These calculated values have been blurred a little, so none is exact

approximate r²SCAN predicts that vacancy-assisted diffusion of substitutional silicon on aluminum sites in zinc-blende aluminum arsenide (q = -2) has a 3D migration barrier of 2.19 eV.
approximate HSE06 predicts that diffusion of interstitial zirconium in corundum aluminium oxide (q = +4) (remark: 2 of the search's elastic bands or relaxations gave no result, which could hide a lower path) has a 3D migration barrier of 4.46 eV.
approximate r²SCAN gives diffusion of interstitial molybdenum in rutile germanium oxide (q = +2, unpaired electrons: 2) an Em along [0 0 1] of 2.02 eV.
approximate HSE06 predicts that the (Si_Hf–Cuᵢ) defect complex in monoclinic hafnium dioxide has a binding energy Eb for Si_Hf[−] + Cuᵢ[+] → (Si_Hf–Cuᵢ)[0] (positive means attraction) of 1.12 eV.
approximate HSE06 gives the (Mg_Si–Ti_Si) defect complex in beta-silicon nitride a binding energy Eb for neutral pair from neutral constituents (positive means attraction) of 0.31 eV.
approximate HSE06 predicts that the (Cd_Ga–In_Ga) defect complex in wurtzite gallium(III) nitride in P6₃mc, no. 186 has a trap level Et − Ev (0/+) of 0.29 eV.
approximate HSE06 predicts that the (O_N–Zn_Al) defect complex in 2H-aluminum nitride has a binding energy Eb for Fermi energy at mid-gap (positive means attraction) of 1.02 eV.
approximate HSE06 predicts that the (Ca_Zr–Ca_Zr) defect complex in m-zirconium oxide (remark: the host may rearrange around Ca_Zr–Ca_Zr(0); the host may rearrange around Ca_Zr(0)) has a binding energy Eb for Ca_Zr[0] + Ca_Zr[0] → (Ca_Zr–Ca_Zr)[0] (positive means attraction) of 0.26 eV.
approximate HSE06 gives the (B_Si–Mnᵢ) defect complex in diamond cubic silicon in Fd3̄m, no. 227 a binding energy Eb for neutral pair from neutral constituents (positive means attraction) of 1.62 eV.
approximate r²SCAN predicts that Sn migration by the interstitial mechanism in La2O3 in P-3m1 (hexagonal, charge 0) has an energy barrier for migration within the (0 0 1) plane of 0.67 eV.
approximate HSE06 gives diffusion of interstitial ruthenium in wurtzite beryllia (q = +2) a 3D migration barrier of 3.4 eV.
approximate r²SCAN gives diffusion of interstitial palladium in ordered ferroelectric HZO (q = +2) an Em along [1 0 0] of 2.11 eV.
approximate HSE06 gives fluorine incorporated on the carbon sublattice adjacent to vanadium incorporated on the silicon sublattice in 4H-silicon carbide in P6₃mc, no. 186 an acceptor ionization energy (−/0) of 2.73 eV.
approximate HSE06 predicts that Si_Hf in zircon-type hafnium orthosilicate has a trap level Et − Ev (0/+) of 0.92 eV.
approximate r²SCAN gives diffusion of interstitial vanadium in bulk 2H-molybdenum(IV) sulfide (q = +2, unpaired electrons: 3) (remark: r2SCAN's barrier changed by -0.14 eV from the smaller supercell to the larger, so it may not be converged in the cell's size) an energy barrier for migration within the (0 0 1) plane of 1.4 eV.
approximate HSE06 gives the (F_O–V_O) defect complex in α-quartz silicon dioxide in P3₂21, no. 154 (remark: the host may rearrange around F_O(0)) a binding energy Eb for neutral pair from neutral constituents (positive means attraction) of 1.26 eV.